Machine-learning estimates, not calculations

{"formula": "3C-SiC", "sg": "F-43m", "case": "C on Si's site next to Sb on Si's site", "xc": "surrogate HSE06", "binding energy (isolated defects minus complex) for neutral pair from neutral constituents [eV]": 0.15}
{"formula": "monoclinic HfO2", "sg": "P21/c", "case": "interstitial Cu next to interstitial Na", "xc": "ML-estimated HSE06", "remark": "shallow levels aren't counted", "(2+/0) charge transition level above the VBM [eV]": 4.53}
{"formula": "α-alumina", "sg": "R-3c", "case": "H interstitial complexed with substitutional Fe on the Al site", "xc": "ML-HSE06", "binding energy (isolated defects minus complex) for Fe_Al (q = 0) + H_i (q = +1) ⇌ (Fe_Al–H_i) (q = +1) [eV]": 0.2}
{"formula": "cubic indium oxide", "case": "substitutional P on the In site complexed with substitutional N on the O site", "xc": "ML-HSE06", "binding energy (isolated defects minus complex) for N_O (q = +2) + P_In (q = +2) ⇌ (N_O–P_In) (q = +4) [eV]": 0.51}
{"formula": "α-gallium nitride", "case": "H interstitial complexed with substitutional Be on the Ga site", "xc": "ML-estimated HSE06", "binding energy (isolated defects minus complex) for neutral pair from neutral constituents [eV]": 4.43}
{"formula": "monoclinic zirconia", "sg": "P2_1/c", "case": "substitutional In on the Zr site complexed with substitutional B on the Zr site", "xc": "surrogate HSE06", "binding energy (isolated defects minus complex) for neutral pair from neutral constituents [eV]": 1.22}
{"formula": "diamond cubic silicon", "case": "Cl interstitial complexed with substitutional O", "xc": "surrogate HSE06", "remark": "shallow levels aren't counted", "(+/0) charge transition level above the VBM [eV]": 0.66}
{"formula": "monoclinic gallium oxide", "case": "N interstitial complexed with substitutional As on the O site", "xc": "estimated HSE06", "remark": "shallow levels aren't counted", "(5+/4+) charge transition level above the VBM [eV]": 0.31}
{"formula": "w-aluminum nitride", "case": "vacant Al site complexed with substitutional As on the N site", "xc": "ML-predicted HSE06", "remark": "shallow levels aren't counted", "(2-/3-) charge transition level above the VBM [eV]": 3.86}